Q: What does ML-r²SCAN give for the (0001) surface of YAl2Sn2 in P-3m1?
A: The surface energy per unit area is 0.5 J/m².

Task: estimate the ML-r²SCAN result for the (001) surface of Zr4NiP in P4/mcc.
Answer: surface energy per unit area 1.8 J/m²

Task: estimate the ML-r²SCAN result for the (211) surface plane of Ge3Cl in Imma, #74.
Answer: surface energy per unit area 0.5 J/m²

Task: estimate the ML-r²SCAN result for the (101) surface of RbBrO4 in I41/a.
Answer: surface energy per unit area 0.2 J/m²

Task: estimate the ML-r²SCAN result for the (001) surface plane of Hf3TiZn4 in P4/mmm, #123.
Answer: surface energy per unit area 2.0 J/m²

Q: What does ML-r²SCAN give for the (112) surface plane of Mo3Ti3C8 in Pmm2, #25?
A: The surface energy per unit area is 2.3 J/m².

Q: What does ML-r2SCAN+rVV10 give for the (010) surface of Cs2PtTe2 in C2/m?
A: The surface energy per unit area is 0.4 J/m².

Q: What does ML-r2SCAN+U give for the (001) surface plane of CuNi3O4 in P4_122, #91?
A: The surface energy per unit area is 1.0 J/m².

Task: estimate the ML-r²SCAN result for the (112) surface of Hf3Bi in I-4.
Answer: surface energy per unit area 1.4 J/m²

Task: estimate the ML-r²SCAN result for the (01-11) surface plane of OsPd7BeSi3 in R3m, #160.
Answer: surface energy per unit area 1.7 J/m²

Task: estimate the ML-r²SCAN result for the (0001) surface plane of Hf2BN in R-3m, #166.
Answer: surface energy per unit area 2.5 J/m²

Q: What does ML-r²SCAN give for the (110) surface plane of Hf4NbC4 in I4/m, #87?
A: The surface energy per unit area is 2.6 J/m².

Q: What does ML-r²SCAN give for the (112) surface plane of TaPdPt6 in P4/mmm, #123?
A: The surface energy per unit area is 1.9 J/m².

Q: What does ML-r²SCAN give for the (100) surface of La2Pd2Cu in C2/m?
A: The surface energy per unit area is 0.9 J/m².

Task: estimate the ML-r2SCAN+rVV10 result for the (11-23) surface of Zr3P2 in R-3c.
Answer: surface energy per unit area 1.9 J/m²

Task: estimate the ML-r²SCAN result for the (11-20) surface plane of Hf4Zr2Ta2W2N11 in R3m, #160.
Answer: surface energy per unit area 2.1 J/m²

Task: estimate the ML-r2SCAN+rVV10 result for the (010) surface plane of Rb4Ba2Hf3As2S18 in C2/c, #15.
Answer: surface energy per unit area 0.4 J/m²

Q: What does ML-r²SCAN give for the (20-1) surface plane of Mn5Co4Ge in C2/m, #12?
A: The surface energy per unit area is 2.1 J/m².

Task: estimate the ML-r2SCAN+rVV10 result for the (001) surface of Rb3NaMgSe2I2 in I-4m2.
Answer: surface energy per unit area 0.2 J/m²

Task: estimate the ML-r2SCAN+rVV10 result for the (210) surface plane of Zn3CdTe4 in P-43m, #215.
Answer: surface energy per unit area 0.6 J/m²

Q: What does ML-r²SCAN give for the (112) surface of GdMo2O4 in I41/amd?
A: The surface energy per unit area is 1.4 J/m².

Q: What does ML-r²SCAN give for the (110) surface plane of FeNi4Ag3 in I4/mmm, #139?
A: The surface energy per unit area is 1.5 J/m².

Q: What does ML-r²SCAN give for the (211) surface plane of Pb2YNbO6 in Fm-3m, #225?
A: The surface energy per unit area is 0.9 J/m².

Task: estimate the ML-r²SCAN result for the (01-11) surface of Ac2S3 in P-3m1.
Answer: surface energy per unit area 0.5 J/m²